Task: estimate the ML-r2SCAN+D3 result for amorphous Si9Sb5Se86 (remark: a learned potential made the glass).
Answer: estimated E_g excluding tail states 1.60 eV

Task: estimate the ML-HSE06 result for amorphous GaGe (remark: a learned potential made the glass).
Answer: estimated E_g excluding tail states 1.77 eV

Task: estimate the ML-HSE06 result for amorphous Si-Sr-O (cation ratio Si:Sr = 62:38) (remark: a learned potential made the glass).
Answer: estimated electronic gap counting tail states 5.38 eV

Task: estimate the ML-HSE06 result for amorphous selenium-oxygen (14 at.% Se and 86 at.% O) (remark: a learned potential made the glass).
Answer: estimated E_g excluding tail states 4.40 eV

Q: What does ML-HSE06 give for amorphous Si-Ti-Y-O (cation ratio Si:Ti:Y = 64:21:15) (remark: a learned potential made the glass)?
A: The estimated electronic gap counting tail states is 4.70 eV.

Q: What does ML-HSE06 give for amorphous silicon-arsenic-tellurium-selenium (10 at.% Si, 36 at.% As, 28 at.% Te and 26 at.% Se) (remark: a learned potential made the glass)?
A: The estimated E_g excluding tail states is 1.82 eV.

Q: What does ML-HSE06 give for amorphous silicon-tellurium-selenium (31 at.% Si, 20 at.% Te and 49 at.% Se) (remark: a learned potential made the glass)?
A: The estimated E_g excluding tail states is 2.43 eV.

Task: estimate the ML-HSE06 result for amorphous germanium-silicon-antimony-selenium (19 at.% Ge, 7 at.% Si, 24 at.% Sb and 50 at.% Se) (remark: a learned potential made the glass).
Answer: estimated E_g excluding tail states 1.77 eV

Q: What does ML-HSE06 give for amorphous germanium-arsenic-tellurium-sulfur (24 at.% Ge, 3 at.% As, 22 at.% Te and 51 at.% S) (remark: a learned potential made the glass)?
A: The estimated E_g excluding tail states is 2.23 eV.

Task: estimate the ML-r2SCAN result for amorphous Si49Ca36Mg15 oxide (remark: a learned potential made the glass).
Answer: estimated electronic gap counting tail states 4.37 eV

Task: estimate the ML-HSE06 result for amorphous gallium-germanium-tellurium (11 at.% Ga, 10 at.% Ge and 79 at.% Te) (remark: a learned potential made the glass).
Answer: estimated E_g excluding tail states 1.25 eV

Task: estimate the ML-r2SCAN+D3 result for amorphous silicon-antimony-selenium (18 at.% Si, 25 at.% Sb and 57 at.% Se) (remark: a learned potential made the glass).
Answer: estimated E_g excluding tail states 1.84 eV